Predictions of a model fitted to DFT for materials that may not exist (not calculations).

| compound | space group | case | method | remark | result |
|---|---|---|---|---|---|
| URbOS2 | P2_1/m | - | ML-r2SCAN+rVV10 | - | predicted E_g (direct) 1.24 eV |
| BaCaZn2O4 (barium calcium zinc oxide) | P2_1/m | - | ML-HSE06 | - | predicted E_g^SOC 3.79 eV |
| HfNiPd | Pmmn | neutral Ni vacancy | ML-r2SCAN | - | ΔM_tot per vacancy -0.001 μB |
| InBa6P3F2 | P-1 | - | ML-r2SCAN+rVV10 | - | cohesive energy (E_coh) 4.23 eV per atom |
| Sr2ZnSe3 (strontium zinc selenide) | Pnma | - | ML-DD-r2SCANH with spin-orbit coupling | - | smallest vertical gap relative to the band gap E_g, both from DD-r2SCANH 0.000 eV |
| LiHoS2 | I-42d | - | ML-r2SCAN | 4f levels left out | r2SCAN gap without SOC 2.77 eV |
| Am2IrO5 (americium iridium oxide) | C2/m | - | ML-r2SCAN | - | cohesive energy (E_coh) 5.68 eV per atom |
| Sc3Co3Pd3Rh2N | Pmmm | - | ML-r2SCAN | - | hyperbolic window width 0.000 eV |
| BaCr2O4 (barium chromium oxide) | Pnma | - | ML-r2SCAN | - | net spin moment 0.000 μB per atom |
| Ta2FeB2 (tantalum iron boride) | P4/mbm | - | ML-r2SCAN | - | plasma frequency along the direction where it is lowest 2.90 eV |
| La8Co3ScGe4 (lanthanum cobalt scandium germanide) | P4/mmm | - | ML-r2SCAN+rVV10 | - | CIE L* 76.3 |
| ZrCs2At2I5Cl2 | I4mm | - | ML-r2SCAN+rVV10 shifted to the HSE06 gap | - | predicted onset energy in excess of the band gap E_g 0.346 eV |
| Fe2Pt3AlGe4 (iron platinum aluminum germanide) | P-4m2 | - | ML-r2SCAN | - | spin-orbit-corrected formation energy per atom -0.29 eV per atom |
| Rh4Ce2SbAs3 | P-4m2 | - | ML-r2SCAN | - | plasma frequency along the direction where it is lowest 1.82 eV |
| Nd5Ge3C | P-31m | - | ML-r2SCAN | - | electrical resistivity times electron mean free path (ρ·λ) for transport along the best axis 21.1 ×10⁻¹⁶ Ω m² |
| Nb3Ca8Si2Ge2N6 | Cmcm | - | ML-r2SCAN | - | Im ε_inter at ħω = 1 eV 9.3 |